Estimates from a network trained on simulations (not simulated directly)

CsGd2F7 [No. 65] was studied in ML-r2SCAN meta-GGA, where its cv at 298 K equals 0.384 J/(g K).

Within ML-r2SCAN+rVV10, the (11-1) surface of Ca2GeP2 [No. 14] (from the bulk band edges) is found to have an E_vac − E_CBM of 2.98 eV.

Ca2LaTiGa2O7 [P-3m1] was studied in ML-r2SCAN meta-GGA, where its bulk-to-shear modulus ratio equals 2.42.

Within ML-r2SCAN+rVV10, Ba5BiSb4 [R-3m] is found to have a T_vis of a 10 nm film of 51.0 %.

Within ML-r2SCAN+rVV10, Pn-3m Cu2O(110) on R-3 Zn2SiO4(21-31), fit 2 is found to have a shortest interfacial contact distance of 1.83 Å.

Within ML-r2SCAN+rVV10, BaSr2MgO [P4/mmm] is found to have a localised surface plasmon Q factor (−ε1/ε2) for 633 nm light of 0.08.

Within ML-r2SCAN meta-GGA, CaGa2Si2Au3F17 [No. 187] (at 300 K) is found to have a phonon frequency below which 90% of the heat is carried of 213 cm-1.

CuCo4Pt2Te12 [Cm] was studied in ML-r2SCAN+rVV10, where its volume per atom equals 22.5 Å^3/atom.

NaCoCrGeO6 [No. 146] was studied in ML-r2SCAN+U, where its FM stabilisation energy against the most favourable competing order equals 0 meV per magnetic atom.

Mn3SnO5 [No. 2] was studied in ML-r2SCAN+rVV10, where its theoretical density equals 5.68 g cm⁻³.

RuWO4 [No. 65] was studied in ML-r2SCAN+U, where its N(EF) with SOC equals 0.189 per eV per atom.

YCo3S6 [C2/m] was studied in ML-r2SCAN+U, where its mdh* equals 3.20 m_e.